Estimates, from a fitted model

compound | ML-estimated c-axis lattice constant [Å]
HfP2O6Cl2 (P-3m1): 7.98
ErIr2As2 (P4/nmm): 8.24
Ag2Hf3SeF12 (R-3m): 15.12
Cs3P5O9 (P31m): 6.10
Fe5Rh2 (P6_3/mmc): 6.00
La2PrIO4 (P4/mmm): 11.20
CdZnSi2As4 (I-4): 10.73
Na2MgNiO4 (R-3m): 17.78
La2.94Sr0.06ScO6 (R-3): 11.68
DyCuCoPbO5 (P4mm): 10.40
KLiLaSbO5 (P4/nmm): 10.27
BSe (R-3m): 19.77
Sr3Li3GaAs4 (P63mc): 7.47
Sr3Yb2TeO5 (P4/mmm): 12.99
HoPtAl (P-62m): 4.033
KSbCl6 (R-3): 15.75
Ca3Ga2Lu3Si (P-62m): 5.96
Sr2FeGe2O7 (P-421m): 5.39
1:2 ordered perovskite Sr3Ta2NiO9: 6.59
Ba5AlGa5 (P-6m2): 11.15
Ce3Si (P6_3/mmc): 7.48
Ca2Si2NiO7 (P-42_1m): 4.781
Li0.93Sc0.9Zr0.07O2 (I41/amd): 11.89
Zr2Pt0.08Pd1.92In (P4/mbm): 4.192
Nd1.37Sr0.63NiO4 (I4/mmm): 14.27
Cs2ZrFe3F12 (R-3m): 14.52
SmCu0.7In1.3 (P6_3/mmc): 6.16
YCoP2 (P4/nmm): 9.18
Ba9Ho2Si6O24 (R-3): 14.40
CsMn5V2BrO10 (P-3): 6.09
ordered Zr0.75Hf0.25O2 (P4_2/nmc): 6.81
CeSi2H2 (I4/mmm): 7.59